Surrogate-model predictions

| crystal | space group | case | method | result |
|---|---|---|---|---|
| bixbyite In2O3 | Ia-3 | S on O's site next to interstitial Li | ML-estimated HSE06 | neutral binding energy 0.06 eV |
| 2H-WSe2 | P63/mmc | Ni interstitial with substitutional In on the W site as its nearest neighbour | estimated HSE06 | equilibrium binding energy at the conduction band's bottom 0.43 eV |
| α-quartz SiO2 | - | K at an interstitial site paired with an interstitial O atom at nearest-neighbour distance | ML-predicted HSE06 | binding energy of the neutral pair 5.04 eV |
| 4H-SiC | P63mc | complex of Cl in place of one C atom and an O_C substitution | ML-predicted HSE06 | neutral complex dissociation energy 1.25 eV |
| tetragonal SrTiO3 | I4/mcm | complex of substitutional C on the Sr sublattice and substitutional Sn on the Sr sublattice | ML-HSE06 | complex binding energy for total charge +4 0.55 eV |
| In0.5Ga0.5As, with In and Ga in alternate (001) planes (the real alloy is mostly random) | - | Nb atom occupying an In site next to P substituting for As | ML-HSE06 | stabilization energy of the pair in Nb_In(+2) + P_As(0) → Nb_In–P_As(+2) -0.06 eV |
| α-Al2O3 | - | As_Al-N_O pair | ML-HSE06 | charge-conserving binding energy for As_Al(+2) + N_O(0) → As_Al–N_O(+2) 0.6 eV |
| monoclinic HfO2 | P21/c | Ag_Hf-N_i complex | ML-HSE06 | binding energy (positive if they attract) (Ag_Hf(-2) + N_i(+1) → Ag_Hf–N_i(-1)) 2.53 eV |
| zinc-blende InP | - | substitutional Be on the In site with substitutional C on the P site as its nearest neighbour | surrogate HSE06 | binding energy when E_F lies at mid-gap -0.63 eV |
| cubic GaP | - | first-neighbour pair formed by substitutional Zr on the Ga site and the F_P substitutional defect | ML-estimated HSE06 | pair binding energy (F_P(+1) + Zr_Ga(+1) → F_P–Zr_Ga(+2)) 0.34 eV |
| InGaZnO4 | P2/m | Hf on Ga's site next to Mg on Zn's site, an ordered alloy | ML-HSE06 | binding energy (positive if they attract) (between neutral defects) 0.07 eV |
| rutile SnO2 | P42/mnm | nearest-neighbour pair of a vacancy on the Sn sublattice and the Ge_Sn substitutional defect | surrogate HSE06 | binding energy, neutral complex from neutral partners 0.58 eV |
| orthorhombic Si2N2O | - | tin in place of one silicon atom next to a V_N vacancy | ML-HSE06 | binding energy in the neutral charge state 2.02 eV |
| hafnon, HfSiO4 | - | Ge_Si-Si_Hf complex | ML-estimated HSE06 | binding energy of the pair in charge state +2 0.37 eV |
| bulk 2H-MoS2 | - | La_Mo-Li_Mo pair | ML-estimated HSE06 | binding energy (positive if they attract) (between neutral defects) 1.9 eV |
| zinc-blende SiGe | - | nearest-neighbor pair of O on the Si site and As in place of one Si atom, an ordered alloy | ML-predicted HSE06 | energy gain upon As_Si(+1) + O_Si(-2) → As_Si–O_Si(-1) 0.91 eV |
| diamond cubic Si | - | interstitial H next to an extra, interstitial Li atom | ML-predicted HSE06 | equilibrium binding energy at mid-gap 0.64 eV |
| diamond | - | substitutional O on the C sublattice next to an extra, interstitial Mn atom | ML-predicted HSE06 | binding energy (positive if they attract) (O_C(-1) + Mn_i(0) → O_C–Mn_i(-1)) 5.73 eV |
| zinc-blende GaSb | - | Ta on the Ga sublattice and the Na-on-Ga substitution on neighbouring sites | ML-HSE06 | binding energy (positive if they attract) (Na_Ga(0) + Ta_Ga(0) → Na_Ga–Ta_Ga(0)) 0.19 eV |
| alpha-Ge | - | Hf on Ge's site next to In on Ge's site | ML-estimated HSE06 | binding energy (positive if they attract) (Hf_Ge(0) + In_Ge(-1) + h⁺ → Hf_Ge–In_Ge(0)) 0.1 eV |
| wurtzite AlN | - | Mo_Al substitution paired with Re substituting for Al | estimated HSE06 | binding energy (positive if they attract) (between neutral defects) 0.83 eV |
| wurtzite GaN | P63mc | substitutional Zr on the Ga sublattice paired with a Cu interstitial | surrogate HSE06 | defect-pair binding energy for Zr_Ga(+1) + Cu_i(-1) → Zr_Ga–Cu_i(0) 1.1 eV |
| wurtzite ZnO | P63mc | N on the O site beside an Al atom occupying a Zn site | ML-estimated HSE06 | binding energy (positive if they attract) (Al_Zn(+1) + N_O(-1) → Al_Zn–N_O(0)) 0.85 eV |
| Hf0.5Zr0.5O2 in hafnia's polar orthorhombic form, with Hf and Zr in alternate (001) planes | - | substitutional Y on the Zr sublattice beside Ge in place of one Hf atom | ML-predicted HSE06 | binding energy (Fermi level at the host's own trapped hole's level) 0.38 eV |